## Sr₃Hf₂O₇ (I4/mmm), at 300 K
ML-r2SCAN results
isotopically pure lattice thermal conductivity: 2.58 W/m·K

## BaLaAlTiO6 (P4mm), interstitial Na
an ML model of the study of a defect (r2SCAN, against HSE06's band edges) results
remark: further charges may be stable
defect formation energy at mid-gap under the most favorable growth conditions: 2.97 eV

## P6/mmm YB2(10-10) on Pnma Ca2Si(001), fit 3
ML-r2SCAN+rVV10 results
remark: this method failed a lab check
work of interfacial separation: 2.62 J/m2

## ordered Sb₂S₀.₅Se₂.₅ (R3̄m)
ML-HSE06 results
predicted E_gap: 0.26 eV

## amorphous Mo₄₄Co₁₂W₄B₄₀
ML-r2SCAN results
remark: a learned potential made the glass
formation energy per atom: -0.08 eV atom⁻¹

## anti-K2NiF4-type Ca₄P₂O
ML-r2SCAN results
electronic part of the relative permittivity (εel): 6.50

## Ge/GaAs0.6875P0.3125 on Si0.5Ge0.5(001)
ML-HSE06 + SOC results
remark: this method failed a lab check
conduction band offset Ec(GaAs₀.₆₈₇₅P₀.₃₁₂₅) − Ec(Ge): 0.10 eV

## Al4SnSe2S2 (Pm)
ML-r2SCAN0 results
static dielectric constant: 8.2

## film of Fe(110) on corundum-type In₂O₃(112̄0)
ML-r2SCAN+rVV10 results
remark: this method failed a lab check
work of separation (WoS): 2.58 J/m2

## Cr(110) [Im3̄m] deposited on SrMg₂As₂(101̄1) [P3̄m1]
ML-r2SCAN+rVV10 results
remark: this method failed a lab check
work of interfacial separation: 1.35 J/m2

## CaMg₂Ga₂Si₂ (P3̄m1)
ML-r2SCAN results
E_form: -0.31 eV atom⁻¹

## Ir3InN (Pm-3m), (211) surface
ML-r2SCAN results
vacuum work function: 4.96 eV

## HfZrGeO₆ (P31m)
ML-r2SCAN results
static dielectric constant: 21.7

## In0.125Ga0.875As/In0.5625Al0.4375As on AlAs0.875Sb0.125(001)
ML-HSE06 + SOC results
remark: this method failed a lab check
conduction band offset Ec(In₀.₅₆₂₅Al₀.₄₃₇₅As) − Ec(In₀.₁₂₅Ga₀.₈₇₅As): 0.22 eV

## amorphous Sn48In46Ge6 oxide
ML-r2SCAN+rVV10 results
remark: a learned potential made the glass
formation energy per atom: -1.77 eV atom⁻¹

## TlIn₅Se₈ (C2/m)
ML-HSE06 with spin-orbit coupling where it matters, averaged at 300 K, over all directions results
direction-averaged hole mass from HSE06: 0.92 m₀